Compound; Space group; Method; Effective mass of electrons [m_e]
ZnCrO4; Cmcm; ML-DFT-r2SCAN; 2.48
Ba3ZrO5; I4/mcm; ML-r2SCAN+rVV10; 0.99
Zn3(BO3)2; P42/mnm; ML-r2SCAN+U; 0.42
calcium silver cadmium telluride (Ca7Ag16CdTe16); P2/m; ML-r2SCAN, without spin-orbit coupling, over all directions; 0.220
As14H12Cl8Zn2; I41/a; ML-r2SCAN+rVV10; 2.03
Rb4ICl3; I4/mmm; ML-r2SCAN+rVV10; 0.40
BaSrInNbO6; F-43m; ML-r2SCAN+rVV10; 2.9
YZr2Ni3InBi2; Imm2; ML-r2SCAN+rVV10; 0.76